Surrogate-model predictions

Within ML-r²SCAN, a dilute P impurity in Hf (space group P63/mmc, hexagonal) is found to have a solution energy referenced to the solute's elemental chemical potential of -0.81 eV.

Within ML-r²SCAN, the Pd–Ge exchange defect in HfPd6Ge (space group Cmmm, orthorhombic) (charge: 0) is found to have a total energy change on exchanging the positions of two nearby atoms of 1.29 eV.

Within ML-r2SCAN with HSE06 band edges, a boron substitutional on germanium in SrGeTeO6 (space group P312, trigonal) (defect formation energy minimized over growth conditions) (remark: further charges may be stable) is found to have a formation energy (EF = Eg/2) of 1.85 eV.

Within ML-GGA-PBEsol, Li2YO2 (space group P-3m1, trigonal) is found to have an electron-phonon resistivity at 300 K of 17.0 μΩ cm.

Within ML-r²SCAN, the (001) surface of LaAg7B2Pt (space group I4/mmm) is found to have a work function φ of 3.97 eV.

hexagonal K3Sb(0001) grown on tetragonal LaCuOS(101) was studied in ML-r2SCAN+rVV10 (remark: this method failed a lab check), where its interface separation energy equals 0.64 J m⁻².

Within ML-r²SCAN, amorphous Fe62Al16Ta13Co9 alloy (remark: a learned potential made the glass; the modulus is about 15% above a fully relaxed glass's) is found to have an E of 147 GPa.

Within ML-r²SCAN, a (02-21) slab of UV30C30H (space group R-3, rhombohedral) is found to have a surface energy γ of 1.78 J m⁻².

A (0 1 0) slab of S2AgGa3 (space group Pmm2, orthorhombic) was studied in ML-r²SCAN, where its surface energy γ equals 0.36 J m⁻².

Within ML-r2SCAN+rVV10, a (0 0 1) slab of Te2FeGeS4 (space group I-42m, tetragonal) is found to have a valence band maximum below the vacuum level of 5.17 eV.

Si0.15625Ge0.84375/Zn0.75Cd0.25Se on Si0.5Ge0.5(001) was studied in ML-HSE06+SOC (remark: this method failed a lab check), where its ΔEc (Zn0.75Cd0.25Se relative to Si0.15625Ge0.84375) equals -0.23 eV.

Lu on Si(001) was studied in ML-r2SCAN with HSE06 band edges (remark: this method failed a lab check), where its n-type barrier height equals 0.05 eV.

A (1 1 0) slab of Li3LaN2 (space group Ia-3, cubic) was studied in ML-r²SCAN, where its surface energy γ equals 0.78 J m⁻².

Within ML-HSE, a tin vacancy in Au3SnP7 (space group P21/m, monoclinic) (remark: further charges may be stable) is found to have a (−1/0) thermodynamic transition level above the valence band edge of 0.02 eV.

La4IrCu (space group P21/m, monoclinic) was studied in ML-r²SCAN, where its free-carrier plasma frequency equals 2.35 eV.